A fitted model's guesses for real and hypothetical materials (not first-principles results).

At the ML-r2SCAN+rVV10 level, bilayer TaPd₂Te₂ (remark: this method failed a lab check) shows a work of separation of 0.374 J m-2.
At the ML-r2SCAN+rVV10 level, bilayer YPS₄ (remark: this method failed a lab check) shows a work of separation of 0.217 J m-2.
According to ML-r2SCAN+rVV10, bilayer NbOsTe₄ (remark: this method failed a lab check) has a work of separation of 0.374 J m-2.
According to ML-r2SCAN+rVV10, bilayer NaOs₂O₄(OH) (remark: this method failed a lab check) has a work of separation of 0.641 J m-2.